potassium metaphosphate in Pbcn, #60 by ML-r2SCAN shifted to the HSE06 gap -> refractive index at 589 nm (along c) 1.53
Cs3PbMn2Br9 in P-3m1 by ML-r2SCAN+U+rVV10 shifted to the HSE06 gap -> refractive index at 589 nm (along c) 2.02
Ba2GeS4 in Pnma by ML-r2SCAN+rVV10 shifted to the HSE06 gap -> refractive index at 589 nm (along c) 2.32
Tl10Hg3Cl16 in I4/m, #87 by ML-r2SCAN+rVV10 shifted to the HSE06 gap -> refractive index at 589 nm (along c) 2.19